Estimates from a network trained on simulations for known or invented materials

[ML-r2SCAN with hybrid band edges] interface between amorphous Al0.8Nb0.2O1.7 and 1L WS2 (remark: a learned potential made the glass; this method failed a lab check): conduction band offset (Al0.8Nb0.2O1.7 relative to WS2) = 1.1 eV